Machine-learning estimates, not calculations

AgMg (110) bonded to SiO2 (001) (α-cristobalite type) was studied in ML-r2SCAN+rVV10 (remark: this method failed a lab check: a work of adhesion's change between two substrates), where its work of separation equals 1.9 J/m².
Within ML-r2SCAN+rVV10, P21/m TaS3 (10-2) with a Pm-3m Ni3Si (110) overlayer is found to have a work of separation of 2.2 J/m².
Im-3m Fe(100) on P-3m1 La2O3(0001) was studied in ML-r2SCAN+rVV10 (remark: this method failed a lab check: work of separation), where its work of separation equals 1.2 J/m².
Within ML-r2SCAN+rVV10, F-43m InSb (100) with a Cmcm YGe (010) overlayer (remark: this method failed a lab check: work of separation) is found to have a work of separation of 1.3 J/m².
Within ML-r2SCAN+rVV10, Imm2 Cu2GeTe3(010) on I4/mmm HfH2(101) is found to have a work of separation of 1.3 J/m².
Within ML-r2SCAN+rVV10, I4/mmm TiAl3(112) on Fm-3m LiBr(110) (remark: this method failed a lab check: work of separation) is found to have a work of separation of 0.4 J/m².
Fm-3m KBr (110) with a P-31c Ti3O (0001) overlayer was studied in ML-r2SCAN+rVV10 (remark: this method failed a lab check: work of separation), where its work of separation equals 0.7 J/m².
Within ML-r2SCAN+rVV10, Fm-3m LaBi (100) with a Pm-3m NdCd (100) overlayer is found to have a work of separation of 1.3 J/m².
Within ML-r2SCAN+rVV10, P63/mmc Ta2AlC(0001) on Cmcm ScSi(001) is found to have a work of separation of 3.7 J/m².
Fd-3m Si (111) with a P63mc PbI2 (0001) [4H polytype] overlayer was studied in ML-r2SCAN+rVV10, where its work of separation equals 0.5 J/m².
F-43m ScNiSb (110) with a Pnma GdAlO3 (001) overlayer was studied in ML-r2SCAN+rVV10, where its work of separation equals 1.2 J/m².
Within ML-r2SCAN+rVV10, Pm-3m BaSnO3 (100) with a Fd-3m MgCu2 (111) overlayer (remark: this method failed a lab check: work of separation) is found to have a work of separation of 2.7 J/m².
Within ML-r2SCAN+rVV10, NiAl (110) bonded to lithiophosphate-type Li3PO4 (110) (remark: this method failed a lab check: a work of adhesion's change between two substrates) is found to have a work of separation of 0.6 J/m².
Within ML-r2SCAN+rVV10, P6/mmm SrPd5 (10-10) with a Pnnm NiSb2 (010) overlayer is found to have a work of separation of 2.9 J/m².
Within ML-r2SCAN+rVV10, I-42d AgAlSe2 (110) with a Fm-3m NaH (100) overlayer is found to have a work of separation of 0.5 J/m².
P4/mbm Nb3B2 (100) with a Cmcm TiSi2 (010) overlayer was studied in ML-r2SCAN+rVV10, where its work of separation equals 4.2 J/m².
R3m GeTe (11-20) with a Fd-3m YNi2 (110) overlayer was studied in ML-r2SCAN+rVV10 (remark: this method failed a lab check: work of separation), where its work of separation equals 2.5 J/m².
Within ML-r2SCAN+rVV10, Pm-3m BaMoO3(100) on F-43m GaSb(100) (remark: this method failed a lab check: work of separation) is found to have a work of separation of 1 J/m².
I4/mmm MoSi2 (101) with a Fd-3m YNi2 (111) overlayer was studied in ML-r2SCAN+rVV10, where its work of separation equals 3.7 J/m².
Within ML-r2SCAN+rVV10, I-4 Ti3Ge (101) with a P63/mmc Ti (10-11) overlayer is found to have a work of separation of 4 J/m².
F-43m SiGe (110) with a Pm-3n V3Ge (110) overlayer was studied in ML-r2SCAN+rVV10 (remark: this method failed a lab check: work of separation), where its work of separation equals 4.2 J/m².
Within ML-r2SCAN+rVV10, Fm-3m Pb (110) with a Fm-3m Co (111) overlayer is found to have a work of separation of 2 J/m².
P-4m2 Ga2AsP (001) [zincblende (100)] with an I4/mcm TiSb2 (101) overlayer was studied in ML-r2SCAN+rVV10 (remark: this method failed a lab check: work of separation), where its work of separation equals 1.2 J/m².
Within ML-r2SCAN+rVV10, Pm-3m NdZn (110) with a P63/mmc V2AlC (0001) overlayer is found to have a work of separation of 3.3 J/m².